Estimates for ideal, clean interfaces

When the rhombohedral Bi4Se3 (0001)/cubic CoSi2 (111) interface is calculated with estimated r2SCAN+rVV10, the work of separation is 0.78 J/m².

When Ti (0001) on an YTaO4 (−111) substrate is calculated with estimated r2SCAN+rVV10 (remark: this method failed a lab check: a work of adhesion's change between two substrates), the work of separation is 2.45 J/m².

We ran estimated r2SCAN+rVV10 on the hexagonal Zr (10-11)/tetragonal CuGaS2 (101) interface (remark: this method failed a lab check: work of separation) and found that its work of separation is 2.79 J/m².

When the hexagonal Ti (10-11)/hexagonal BaAgP (0001) interface is calculated with estimated r2SCAN+rVV10 (remark: this method failed a lab check: work of separation), the work of separation is 0.77 J/m².

When the cubic BeS (111)A/rhombohedral CuCrO2 (1-102) interface is calculated with estimated r2SCAN+rVV10, the work of separation is 0.89 J/m².

We ran estimated r2SCAN+rVV10 on the monoclinic La2Si2O7 (001)/cubic GeTe (100) interface and found that its work of separation is 0.44 J/m².

When the cubic Ge (100)/tetragonal SnO (001) interface is calculated with estimated r2SCAN+rVV10, the work of separation is 0.66 J/m².

When I41/amd Zr9S2(001) on Fm-3m HfC(100) is calculated with estimated r2SCAN+rVV10, the work of separation is 2.69 J/m².

We ran estimated r2SCAN+rVV10 on the cubic Cu (111)/hexagonal Pd2Ge (10-10) interface and found that its work of separation is 2.92 J/m².

When the cubic YbHg (110)/cubic PrB6 (111) interface is calculated with estimated r2SCAN+rVV10, the work of separation is 1.79 J/m².

We ran estimated r2SCAN+rVV10 on Fddd BaAu2P4(001) on P-4m2 CdZnTe2(112) [zincblende (110)] and found that its work of separation is 0.64 J/m².

When the tetragonal Pd4S (100)/HfO2 (210) [Pca21] interface is calculated with estimated r2SCAN+rVV10 (remark: this method failed a lab check: work of separation), the work of separation is 1.57 J/m².